Formula & Symmetry & Functional & Size of hydrostatic d [pC/N] \\
\hline
Ag$_2$BeSnS$_4$ & I$\bar{4}$2m, tetragonal & ML-r2SCAN & 0.00 \\
Ga4GeSb2Se & I-42m & ML-r²SCAN+rVV10 and r²SCAN & 0.00 \\
Li$_4$Al$_3$Ge$_3$O$_{12}$Cl & P$\bar{4}$3n, cubic & ML-r2SCAN & 0.00 \\
Li$_6$Nb$_3$BiAs$_6$O$_{30}$ & I$\bar{4}$3m, cubic & ML-r2SCAN & 0.00 \\
TeOZn$_2$ & P2$_1$, monoclinic & ML-r²SCAN+rVV10 and r²SCAN & 3.68 \\
Ag2InAlOS3 & P1 & ML-r2SCAN & 2.33 \\
YSi$_3$P$_5$ & P2$_1$2$_1$2$_1$, orthorhombic & ML-r2SCAN & 0.28 \\
Lu$_6$Zn$_2$AgBi$_2$BS$_{16}$ & Pmm2, orthorhombic & ML-r2SCAN & 4.10 \\
AgHgAsS$_4$ & Pc, monoclinic & ML-r2SCAN & 2.54 \\
AgZn$_2$AlS$_4$ & I$\bar{4}$2m, tetragonal & ML-r2SCAN & 0.06 \\
LiMnInTe$_3$ & Cm, monoclinic & ML-r²SCAN+rVV10 and PBEsol+U & 0.55 \\
benitoite-type KCaP$_3$O$_9$ & - & ML-r2SCAN & 0.12 \\